Machine-learning estimates, not calculations

At the ML-estimated r2SCAN+rVV10 level, tetragonal In(001) on orthorhombic AgCuS(100) (remark: this method failed a lab check: work of separation) shows a work of separation (WoS) of 0.7 J/m2.